Output of a DFT surrogate (not first-principles results):

Formula	Functional	Remark	Result
non-crystalline Ge9As10Sb8Te59S14	ML-DFT-HSE06	a learned potential made the glass	predicted electronic gap not counting tail states 1.41 eV
non-crystalline Ga19Te81	ML-DFT-HSE06	a learned potential made the glass	predicted electronic gap not counting tail states 1.24 eV
non-crystalline Si0.73Sc0.27O0.932N0.622	ML-DFT-r2SCAN	a learned potential made the glass	predicted electronic band gap taking tail states into account 3.09 eV
non-crystalline 46Al2O3-54SiO2 (mol%)	ML-DFT-r2SCAN	a learned potential made the glass	predicted electronic band gap taking tail states into account 4.43 eV
non-crystalline Ga26Sb6Te39Se29	ML-DFT-HSE06	a learned potential made the glass	predicted electronic gap not counting tail states 1.62 eV
non-crystalline 33.9Al2O3-27.4Y2O3-38.7SiO2 (mol%)	ML-DFT-r2SCAN	a learned potential made the glass	predicted electronic band gap taking tail states into account 4.46 eV
non-crystalline As42Te44Se14	ML-DFT-HSE06	a learned potential made the glass	predicted electronic gap not counting tail states 1.48 eV
non-crystalline 45Al2O3·32Y2O3·23Sc2O3	ML-DFT-r2SCAN	a learned potential made the glass	predicted electronic band gap taking tail states into account 4.21 eV
non-crystalline Ge6Si6As53S35	ML-DFT-HSE06	a learned potential made the glass	predicted electronic gap not counting tail states 2.13 eV
non-crystalline 56.2Al2O3-35.9ZrO2-7.8GeO2 (mol%)	ML-DFT-HSE06	a learned potential made the glass	predicted electronic band gap taking tail states into account 5.18 eV
non-crystalline Ga13As18Se69	ML-r2SCAN+D3	a learned potential made the glass	predicted electronic gap not counting tail states 1.46 eV
amorphous Si37Te45Se18	ML-DFT-HSE06	a learned potential made the glass	predicted electronic gap not counting tail states 2.02 eV
amorphous Mg57Si37Sc6 oxynitride with 36% N	ML-DFT-r2SCAN	a learned potential made the glass	predicted electronic band gap taking tail states into account 3.02 eV
non-crystalline Ge12As40Te41Se7	ML-r2SCAN+D3	a learned potential made the glass	predicted electronic gap not counting tail states 1.12 eV
non-crystalline Si0.7La0.22Al0.08O1.323N0.352	ML-DFT-HSE06	a learned potential made the glass	predicted electronic band gap taking tail states into account 4.64 eV
non-crystalline Ge0.49Mg0.45Ti0.06O0.979N0.381	ML-DFT-HSE06	a learned potential made the glass	predicted electronic band gap taking tail states into account 3.61 eV